This document contains no calculations or measurements, only machine-learned estimates of what each named method would give. Some random noise has been added.

Using surrogate r2SCAN, we find that the interface segregation energy (referenced to the dopant inside the semiconductor, negative if the best interface site attracts it) for interstitial F at the buried interface of Ta-covered Ge(110) (remark: an idealized interface) is -1.91 eV.
The pairwise binding energy obtained with surrogate HSE06 for the nearest-neighbour pair of a vacancy left by a missing Hf atom and P at a site normally held by Hf in HfO2 (Pca21) (remark: all defects neutral) is about 5.5 eV.
For substitutional Te and an extra Ta atom between lattice sites side by side in silicon, we find the surrogate HSE06 complex binding energy (sum of the two neutral formation energies minus that of the neutral pair) to be 0.5 eV.
Question: For the 1NN complex of the Au interstitial with the Sr_Al substitutional defect in wurtzite AlN, what is the neutral binding energy (referenced to the two isolated neutral defects, positive if pairing is favoured) in surrogate HSE06? Answer: about 1.5 eV.
Property: segregation energy; system: Li at an interstitial site at the plane of contact between ErPt3 (relaxed from COD 1524324) and SiGe(001) (remark: an idealized interface); surrogate r2SCAN value: about -0.9 eV.
The table lists the surrogate r2SCAN segregation energy for the NiGe/Si(110) heterointerface hosting interstitial Ti (remark: an idealized interface) as about -1.83 eV.
Going by surrogate r2SCAN, the interface segregation energy for the S_Si substitutional defect where ZrC (rock salt) meets Si(111) (remark: an idealized interface) should be about -2.9 eV.
At the surrogate r2SCAN level, the best-site segregation energy for the RhSi/SiGe(001) interface with Ti at an interstitial site (remark: an idealized interface) is -2.7 eV.
The predicted total neutral-cluster binding energy for the SiIn2V complex in germanium, using surrogate HSE06, is about 2.1 eV.
Q: What is the surrogate r2SCAN interfacial segregation energy for the Li interstitial located at the Si(001)/amorphous Ga0.7La0.3O1.5 boundary (remark: an idealized interface; a learned potential made the glass)? A: -2.0 eV.
The surrogate r2SCAN interfacial segregation energy (energy at the preferred interface site, taking the semiconductor interior as zero) for an interstitial F atom at an interface site in the NiGe/Si(001) stack (remark: an idealized interface) is about -1.5 eV.
Q: What is the surrogate r2SCAN segregation energy per dopant atom for Be on a host lattice site at the interface that SiGe(001) forms with Ti (hcp) (remark: an idealized interface)? A: -1.4 eV.
Surrogate r2SCAN | the Ti interstitial at the interface of PtGa2 on Si(111) (remark: an idealized interface) | best-site segregation energy (interface minus semiconductor interior) | -1.8 eV
